Machine-learning estimates, not calculations

estimated r²SCAN+rVV10 gives trigonal Ta2C (0001) with a hexagonal Ti2AlC (0001) overlayer a work of separation W_sep of 5.56 J/m2. estimated r²SCAN+rVV10 gives Pm-3m ErMg(111) on P-3m1 Ti2O(01-11) a work of separation W_sep of 2.4 J/m2. estimated r²SCAN+rVV10 predicts that monoclinic HfO2 (11-1) with a C54 RuAl2 (111) overlayer has a work of separation W_sep of 1.75 J/m2. estimated r²SCAN+rVV10 gives face-centered cubic Pd (111) with an orthorhombic Nb3B4 (001) overlayer a work of separation W_sep of 5.05 J/m2. estimated r²SCAN+rVV10 predicts that Fm-3m Ag(100) on Pnma SrZnO2(100) (remark: this method failed a lab check: work of separation) has a work of separation W_sep of 0.7 J/m2. estimated r²SCAN+rVV10 predicts that zinc-blende AgI (100) with a cubic RuTe2 (100) overlayer has a work of separation W_sep of 0.8 J/m2. estimated r²SCAN+rVV10 gives cubic CuBr (110) with a mullite-type Bi2Al4O9 (100) overlayer a work of separation W_sep of 0.79 J/m2. estimated r²SCAN+rVV10 predicts that tetragonal YSi2 (101) with a tetragonal MnGa (001) overlayer has a work of separation W_sep of 3.17 J/m2. estimated r²SCAN+rVV10 predicts that cubic BaSnO3 (100) with an orthorhombic BaPd (010) overlayer (remark: this method failed a lab check: work of separation) has a work of separation W_sep of 2.02 J/m2. estimated r²SCAN+rVV10 predicts that monoclinic MoTe2 (001) with a β-Co (100) overlayer has a work of separation W_sep of 1.3 J/m2. estimated r²SCAN+rVV10 predicts that Pm-3m CoAl(110) on Cmcm YSi(010) has a work of separation W_sep of 2.5 J/m2. estimated r²SCAN+rVV10 predicts that Pm-3m VRh3(110) on P63/mmc NiSb(10-11) has a work of separation W_sep of 3.85 J/m2.